crystal  theory  remark  mean bond length [Å]
amorphous Y68Fe16C16 oxide  ML-r2SCAN+rVV10  a learned potential made the glass  2.198
amorphous In54Zn31Sn15 oxide  ML-r2SCAN+rVV10  a learned potential made the glass  2.104
glassy HfO2-Al2O3-La2O3 (21.4 mol% Al2O3 and 4.4 mol% La2O3, balance HfO2)  ML-r2SCAN+rVV10  a learned potential made the glass  2.066
amorphous Zn63Sr24Zr13 oxynitride with 5% N  ML-r2SCAN+rVV10  a learned potential made the glass  2.186
amorphous Si54La35B11 oxide  ML-r2SCAN+rVV10  a learned potential made the glass  2.058
glassy Nb2O5-TiO2-K2O (42.2 mol% Nb2O5 and 14.1 mol% K2O, balance TiO2)  ML-r2SCAN+rVV10  a learned potential made the glass  2.143
glassy Si0.62C0.08N0.27H0.03 (2.424 g/cm3)  ML-r2SCAN+rVV10  a learned potential made the glass  2.020
amorphous Sr44Mo40Ca16 oxide  ML-r2SCAN+rVV10  a learned potential made the glass  2.327
melt-quenched amorphous Zr40W35B25  ML-r²SCAN  a learned potential made the glass  2.850
amorphous B52H39N9 at 1.746 g/cm³  ML-r2SCAN+rVV10  a learned potential made the glass  1.719
amorphous Sn58La30Ge12 oxide  ML-r2SCAN+rVV10  a learned potential made the glass  2.196
glassy P45B30Al17Si8  ML-r²SCAN  a learned potential made the glass  2.224
glassy WO3-ZnO-Ga2O3-SnO2 (27.1 mol% ZnO, 5.2 mol% SnO2 and 4.2 mol% Ga2O3, balance WO3)  ML-r2SCAN+rVV10  a learned potential made the glass  1.882
amorphous Si60H21C19 at 1.818 g/cm³  ML-r2SCAN+rVV10  a learned potential made the glass  2.178
melt-quenched amorphous Mo78Si22 (2.350 g/cm3)  ML-r2SCAN+rVV10  a learned potential made the glass  2.477
glassy Te58As25Sb17  ML-r2SCAN+rVV10  a learned potential made the glass  2.766
glassy SiO2-B2O3-GeO2 (25.8 mol% B2O3 and 13.8 mol% GeO2, balance SiO2)  ML-r2SCAN+rVV10  a learned potential made the glass  1.541
amorphous Si55Ba45  ML-r2SCAN+rVV10  a learned potential made the glass  3.221
glassy WO3-doped SiO2 (20 mol% WO3)  ML-r2SCAN+rVV10  a learned potential made the glass  1.700
amorphous Bi65La30B5 oxynitride with 45% N  ML-r2SCAN+rVV10  a learned potential made the glass  2.391
amorphous Zr92Y8 oxide  ML-r2SCAN+rVV10  a learned potential made the glass  2.147
glassy HfO2/La2O3-doped ZrO2 (9.8 mol% HfO2 and 8.7 mol% La2O3)  ML-r2SCAN+rVV10  a learned potential made the glass  2.198
glassy Si0.7Mg0.21Zr0.09O0.67N0.75  ML-r2SCAN+rVV10  a learned potential made the glass  1.851
amorphous Ti55Si29Ta16 oxide  ML-r2SCAN+rVV10  a learned potential made the glass  1.845
glassy In2O3-Y2O3-WO3 (41.9 mol% Y2O3 and 9.5 mol% WO3, balance In2O3)  ML-r2SCAN+rVV10  a learned potential made the glass  2.201
glassy Se55Ta33Ga12  ML-r2SCAN+rVV10  a learned potential made the glass  2.565
glassy P58Nb23B19  ML-r²SCAN  a learned potential made the glass  2.391
glassy B2O3-CaO-Li2O (34.1 mol% B2O3 and 20.9 mol% Li2O, balance CaO)  ML-r2SCAN+rVV10  a learned potential made the glass  1.988
amorphous Ge97Sn3 oxide  ML-r2SCAN+rVV10  a learned potential made the glass  1.760
melt-quenched amorphous Ta87Nb13  ML-r²SCAN  a learned potential made the glass  2.991
glassy SiO2-MgO-ZrO2-B2O3 (27.1 mol% MgO, 10.4 mol% ZrO2 and 4.2 mol% B2O3, balance SiO2)  ML-r2SCAN+rVV10  a learned potential made the glass  1.791
glassy Ti50H22C15N13 (1.770 g/cm3)  ML-r2SCAN+rVV10  a learned potential made the glass  2.183